None of the values below was calculated or measured; each is a machine-learned estimate of what the named method would yield. Some random noise has been added.

For the work of separation (relaxed, with the impurity staying on whichever surface gives the lower energy) for an overlayer of Pt(111) on SiO2(101) (α-cristobalite structure) with 7.3 atoms/nm² of Cr at the buried interface (remark: this method failed a lab check: a work of adhesion's change between two substrates), the ML-estimated r2SCAN+rVV10 value is 0.9 J/m².
Question: For a film of K(110) on Ta-ended TaN(0001) (tungsten carbide structure) with Si impurities at 6.7e14 cm⁻² at the interface (remark: this method has passed no lab check, and failed one on pairs that react), what is the interfacial work of separation in ML-estimated r2SCAN+rVV10? Answer: 1.17 J/m2.
We report the ML-estimated r2SCAN+rVV10 relaxed separation energy per unit area for the Al3Sc(111)/Al-ended V2AlC(0001) (211 MAX structure) boundary decorated with Si at a coverage of 1/2 ML (remark: this method has passed no lab check, and failed one on pairs that react) as 1.8 J/m2.
As for an overlayer of Cd(0001) on ZrO2(101) (tetragonal zirconia structure) with 1.2e15 Cl atoms per square centimetre at the buried interface (remark: this method failed a lab check: a work of adhesion's change between two substrates), the impurity-modified work of separation with ML-estimated r2SCAN+rVV10 comes out at about 0.6 J/m2.
For a system consisting of Pd(111) on ZnWO4(010) (wolframite structure) with F at 0.15 monolayer coverage where the two meet (remark: not checked against measurements), the ML-estimated r2SCAN relaxed separation energy per unit area is about 0.5 J/m2.
System: Co(0001) on LiF(001) (rock salt structure) with 4.8 atoms of S per square nanometre trapped beneath the film (remark: not checked against measurements); functional: ML-estimated r2SCAN; relaxed film-substrate work of separation: 0.0 J/m2.
The predicted relaxed separation energy per unit area for the Re(0001)-on-rock salt-type MgO(110) interface carrying 3.4 C atoms per square nanometre (remark: this method failed a lab check: a work of adhesion's change between two substrates), using ML-estimated r2SCAN+rVV10, is about 1.68 J/m².
Note on the Bi(0001)/matlockite-type BiOCl(001) interface with 10.8 atoms of Mg per square nanometre (remark: this method failed a lab check: a work of adhesion's change between two substrates): work of separation (relaxed separated slabs minus the joined interface, per unit area, with the impurity on its preferred side) with ML-estimated r2SCAN+rVV10 is about 0.4 J/m2.
Modelling W(110) in contact with CuAl2-type Ta2B(101) across an interface containing a sheet density of 1.0e15 B atoms per cm² (remark: this method has passed no lab check, and failed one on pairs that react) with ML-estimated r2SCAN+rVV10, one finds that the relaxed film-substrate work of separation is 5.4 J/m2.
We consider a layer of Co(0001) on a substrate of corundum-type In2O3(01-12) with 2/3 ML of H sandwiched between them (remark: this method failed a lab check: a work of adhesion's change between two substrates), for which the ML-estimated r2SCAN+rVV10 relaxed interfacial work of separation is 1.14 J/m².
Within the ML-estimated r2SCAN approximation, the relaxed interfacial work of separation for Cu(001) on FeSi-type CoSi(110) with N at an areal density of 9.2 nm^-2 trapped beneath the film (remark: not checked against measurements) takes the value 1.3 J/m².
Next is the Pd(111)-on-A-type sesquioxide-type La2O3(0001) interface carrying 1.3e15 N atoms per square centimetre (remark: this method failed a lab check: a work of adhesion's change between two substrates), where ML-estimated r2SCAN+rVV10 puts the relaxed work of separation at 0.1 J/m².
For Ta(110) on wurtzite-type GaN(10-10) with F at 0.89 monolayer coverage between them (remark: not checked against measurements), the film-substrate work of separation (including relaxation, with the impurity remaining on the surface where it is more stable) at the ML-estimated r2SCAN level of theory is about 0.2 J/m².
For β-gallia-type Ga2O3(010) covered first with Cr at a dose of 1.4e15 cm^-2 and then with Rh(111) (remark: not checked against measurements), the relaxed film-substrate work of separation expected from ML-estimated r2SCAN is about 2.95 J/m2.
